According to ML-r²SCAN, Ta3ZnGa2 [P4/mmm] has a real part ε1 of the complex permittivity for 633 nm light of 0.8.
At the ML-r²SCAN level, Nb3GeN [Cmcm] shows a real part ε1 of the complex permittivity for 633 nm light of -0.9.